Estimates, from a fitted model

Columns: ML-estimated band gap [electron volts]; ML-estimated Debye temperature θ_D [kelvins]; ML-estimated optical dielectric constant; ML-estimated enthalpy of formation [eV/at.]; ML-estimated low-frequency dielectric constant
ScTlSe1.84S0.16 is 0.99 208 9 -1.38 30.2
orthorhombic BrLa3S6Si (Pnma, No. 62) is 3.18 269 5.6 -2.04 13.9
CaMg2N1.8Tl0.2 is 2.52 563 5.6 -0.93 16.4
RbNb0.18Ta2.82Te2O12 is 3.84 311 4.2 -2.37 43.0
In0.3Ga0.7CuSe2 is 1.40 247 7.9 -0.55 11.1
Bi2O2Te0.04Se0.96 is 0.98 215 12 -1.01 157
ClEu2K5O9 is 2.52 270 2.9 -2.15 9.3
Cd5In2SeTe7 is 1.37 158 7.5 -0.49 10.8
Br4CsGd is 4.97 129 3.1 -2.18 7.1
CaPd2.67Mn0.33O4 is 0.30 399 10 -1.48 15.6
Rb0.09K2.91Ta2AsSe11 is 1.58 159 6.0 -0.78 11.3
V0.04Te0.96O2 is 2.76 254 5.0 -1.16 22.0
zirconium nitride fluoride (ZrNF) is 3.14 513 5.2 -2.80 18.8
FeK0.02Ag0.98W2O8 is 2.20 337 5.2 -1.87 18.1
Fe0.88Co0.12Se is 0.75 218 12 -0.38 15.9
CdK2Nb2Se11 is 1.51 176 6.7 -0.75 11.9